Within ML-r2SCAN+rVV10 with HSE06 band edges, K2Pt(110) (Fm-3m) covered by YOF(0001) (R-3m) is found to have a VBO (YOF relative to K2Pt) of -3.30 eV. Within ML-r2SCAN+D3, amorphous Se63Sb22Si9Ge6 (remark: a learned potential made the glass) is found to have an estimated bandgap without tail states of 1.79 eV. Within ML-r²SCAN, LaGaO3 in C2/c is found to have an αV/3 at 300 K of 6.8 10⁻⁶/K. the (10-11) PdHf2O6 surface in P321, no. 150 was studied in ML-r2SCAN+rVV10, where its specific surface energy equals 1.85 J m⁻².